compound	theory	remark	formation energy per atom [eV atom⁻¹]
amorphous S67As17Sb16	ML-r²SCAN+D3	a learned potential made the glass	-0.08
amorphous S54Se31As10Ge5	ML-r²SCAN+D3	a learned potential made the glass	0.02
amorphous As39Si7Se54	ML-r²SCAN+D3	a learned potential made the glass	-0.09
amorphous Te48As21Se20Ga11	ML-r²SCAN+D3	a learned potential made the glass	-0.06
amorphous Ge60S27Te13	ML-r²SCAN+D3	a learned potential made the glass	-0.03
amorphous Si0.77Ta0.23O1.81N0.2	ML-DFT (r2SCAN)	a learned potential made the glass	-2.68
amorphous Sc2O3/Y2O3-doped GeO2 (7.7 mol% Sc2O3 and 1.6 mol% Y2O3)	ML-DFT (r2SCAN)	a learned potential made the glass	-2.29
amorphous Se65As18Ga17	ML-r²SCAN+D3	a learned potential made the glass	-0.24
amorphous Ti0.41Ta0.32Si0.27O1.54N0.41	ML-DFT (r2SCAN)	a learned potential made the glass	-2.48
amorphous As34Ga31Se23Te12	ML-r²SCAN+D3	a learned potential made the glass	-0.28
amorphous Sb26Al14Te53S7	ML-r²SCAN+D3	a learned potential made the glass	-0.19
amorphous SiO2-SrO-La2O3 (40.7 mol% SrO and 16.3 mol% La2O3, balance SiO2)	ML-DFT (r2SCAN)	a learned potential made the glass	-3.32